Surrogate-model predictions

Formula; Functional; Remark; Result
NiAs(10-11) [P6_3/mmc] on CoGe(100) [C2/m]; surrogate r²SCAN+rVV10; -; work of interfacial separation 2.38 J/m²
I41md NbAs(001) on P-3m1 SiTe2(10-10); surrogate r²SCAN+rVV10; -; work of interfacial separation 3.05 J/m²
R-3m GaGeTe(0001) on P-3m1 AgScSe2(0001); surrogate r²SCAN+rVV10; -; work of interfacial separation 0.63 J/m²
K(110)/ZrO2(001) (tetragonal zirconia structure) stack; surrogate r²SCAN+rVV10; this method failed a lab check: a work of adhesion's change between two substrates; work of separation (WoS) 0.74 J/m²